Estimates, from a fitted model

# ML-estimated energy of formation [eV/atom]; ML-estimated volume per atom [Å³ per atom]
UAl2 = -0.31 19.94
Y2.92Th0.08Fe5O12 (No. 230) = -2.60 11.89
ThAsCl = -1.91 24.4
NpAs13 = -0.18 22.1
AmPt3 = -0.82 17.20
ThCd2 = -0.23 25.4
CaUBa2O6 = -3.43 16.24
CaUO4 = -3.44 13.30
PuSe2 = -1.62 23.3
Pu31Pd20 = -0.60 23.7
Ag2UO4 (Fddd) = -1.96 14.60
U3Ag6Sn2Bi4Se20 = -0.59 25.8
B5H9O15U = -1.96 10.15
NdPa3GaI6Cl15 = -1.74 33.7
UPb2O5 (No. 12) = -2.30 16.93
PaF5 (C2/m) = -3.87 15.19